Formula	Method	Remark	Static k value
amorphous Si₀.₄₅Ba₀.₄₁Zr₀.₁₄Ox	ML-DFT (r2SCAN)	a learned potential made the glass	11
amorphous Hf₀.₆₉Zr₀.₁₇Al₀.₁Si₀.₀₄Ox	ML-DFT (r2SCAN)	a learned potential made the glass	18
amorphous Si₀.₇₈₇N₀.₂₁₃:H (11 at.% H, mass density 2.244 g cm⁻³)	ML-DFT (r2SCAN)	a learned potential made the glass	13
amorphous Ge–Se–S (7 at.% Ge, 43 at.% Se and 50 at.% S)	ML-DFT (r2SCAN)	a learned potential made the glass	6.0